Estimated by a model fitted to DFT

{"formula": "m-HfO2", "case": "Be on Hf's site next to a vacancy of Hf", "xc": "estimated HSE06", "charge-neutral pair binding energy [eV]": 1.62}
{"formula": "wurtzite GaN", "case": "Be interstitial paired with interstitial Be at nearest-neighbour distance", "xc": "ML-predicted HSE06", "remark": "shallow levels aren't counted", "transition level above valence band (+2/+1) [eV]": 3.04}
{"formula": "wurtzite AlN", "sg": "P63mc", "case": "interstitial Li paired with a Na atom at an interstitial site", "xc": "surrogate HSE06", "binding energy (positive if they attract) (Fermi level at the valence band's top) [eV]": -0.33}
{"formula": "SiC", "case": "Ti interstitial, q = +3, 4H", "xc": "surrogate r2SCAN", "rate-limiting migration barrier [eV]": 2.63}
{"formula": "θ-Al2O3", "case": "nearest-neighbour pair of substitutional Ge on the Al site and one Sr atom in place of a host Al atom", "xc": "surrogate HSE06", "reaction energy gain for Ge_Al(+1) + Sr_Al(+1) → Ge_Al–Sr_Al(+2) [eV]": -0.15}
{"formula": "ZrO2", "sg": "P21/c", "case": "As migration by the interstitial mechanism, monoclinic, charge +3", "xc": "surrogate r2SCAN", "migration energy [eV]": 3.02}